# Surrogate-model predictions for real and hypothetical materials (not calculations)

When CsUOsF6 in P-62m is calculated with ML-r²SCAN+U and HSE06, the elastic tensor component C<sub>13</sub> is 26 GPa.
We ran ML-r2SCAN on Nb<sub>3</sub>Si<sub>8</sub>Tc in P4/mmm and found that its elastic tensor component C<sub>13</sub> is 100 GPa.
When AuGa<sub>2</sub>Sc<sub>2</sub> in P4/mbm is calculated with ML-r2SCAN, the elastic tensor component C<sub>13</sub> is 75 GPa.
When Ge<sub>5</sub>Nb<sub>4</sub>Zn in P4/mmm is calculated with ML-r2SCAN, the elastic tensor component C<sub>13</sub> is 103 GPa.
We ran ML-r²SCAN+U on MnO<sub>9</sub>Ti<sub>4</sub> in P1 and found that its elastic tensor component C<sub>13</sub> is 127 GPa.
When MgCo6Ga5 in Cmmm is calculated with ML-r2SCAN, the elastic tensor component C<sub>13</sub> is 100 GPa.
When AlIr<sub>2</sub>Mg<sub>2</sub>RuY<sub>3</sub> in Amm2 is calculated with ML-r2SCAN, the elastic tensor component C<sub>13</sub> is 86 GPa.
When Au<sub>2</sub>Sn<sub>4</sub>Y<sub>3</sub> in C2/m is calculated with ML-r2SCAN, the elastic tensor component C<sub>13</sub> is 44 GPa.
When Mg<sub>2</sub>O<sub>8</sub>Pd<sub>3</sub> in R-3m is calculated with ML-r2SCAN, the elastic tensor component C<sub>13</sub> is 84 GPa.
When CuGeSe<sub>4</sub>Zn<sub>2</sub> in I-42m is calculated with ML-r²SCAN+rVV10, the elastic tensor component C<sub>13</sub> is 50 GPa.
When Cr<sub>3</sub>Mn in P4/mmm is calculated with ML-r2SCAN, the elastic tensor component C<sub>13</sub> is 33 GPa.
When BiCl<sub>4</sub>Rb in Pnma is calculated with ML-r²SCAN+U+rVV10, the elastic tensor component C<sub>13</sub> is 12 GPa.